# Learned estimates of DFT results

Task: estimate the ML-r2SCAN result for AgGdO2 (001) (space group I41/amd) (from the bulk band edges).
Answer: VBM depth below vacuum 4.7 eV